Values estimated by a neural network for possibly hypothetical materials (not simulated directly).

ML-r²SCAN+rVV10 with HSE06 band edges gives I4/mmm La2O2Te(103) on R-3c AlF3(01-12) an Ev(La2O2Te) - Ev(AlF3) of 6.8 eV.
ML-r²SCAN+rVV10 with HSE06 band edges predicts that Fm-3m CaSe(100) on F-43m TiCoSb(100), fit 2 has an Ev(CaSe) - Ev(TiCoSb) of -1.5 eV.
ML-r²SCAN+rVV10 with HSE06 band edges predicts that hexagonal BN(0001) covered by Bi2Se3O10(100) has an Ev(Bi2Se3O10) - Ev(BN) of -2.2 eV.
ML-r²SCAN+rVV10 with HSE06 band edges predicts that Pc Ag2ZnSiO4(010) on I-42d CuInS2(110) has an Ev(Ag2ZnSiO4) - Ev(CuInS2) of -1.2 eV.